ML estimates for known or invented materials (not first-principles results).

Q: What does ML-r2SCAN give for an isolated Mo solute atom in face-centered cubic rhodium?
A: The heat of solution with respect to the pure elemental solute is -1.04 eV.

Task: estimate the ML-r2SCAN result for a dilute Sc solute in In (I4/mmm).
Answer: heat of solution with respect to the pure elemental solute -0.90 eV

Task: estimate the ML-r2SCAN result for an isolated Sb solute atom in fcc platinum.
Answer: heat of solution with respect to the pure elemental solute -0.57 eV

Task: estimate the ML-r2SCAN result for an isolated Sr solute atom in fcc copper.
Answer: heat of solution with respect to the pure elemental solute 2.96 eV

Q: What does ML-r2SCAN+rVV10 give for a dilute Sr solute in As (R-3m)?
A: The heat of solution with respect to the pure elemental solute is -0.75 eV.

Q: What does ML-r2SCAN give for an isolated Sn solute atom in zirconium (No. 191)?
A: The heat of solution with respect to the pure elemental solute is -1.23 eV.

Q: What does ML-r2SCAN give for an isolated Sr solute atom in tantalum (No. 229)?
A: The heat of solution with respect to the pure elemental solute is 4.22 eV.

Q: What does ML-r2SCAN give for an isolated Au solute atom in bcc tungsten?
A: The heat of solution with respect to the pure elemental solute is 2.01 eV.

Task: estimate the ML-r2SCAN result for an isolated Ir solute atom in silver (No. 194).
Answer: heat of solution with respect to the pure elemental solute 1.54 eV

Task: estimate the ML-r2SCAN result for a dilute Si solute in La (Im-3m).
Answer: heat of solution with respect to the pure elemental solute -0.94 eV

Q: What does ML-r2SCAN give for an isolated Te solute atom in iridium (No. 225)?
A: The heat of solution with respect to the pure elemental solute is 2.58 eV.

Task: estimate the ML-r2SCAN result for an isolated Sn solute atom in ruthenium (No. 194).
Answer: heat of solution with respect to the pure elemental solute 0.83 eV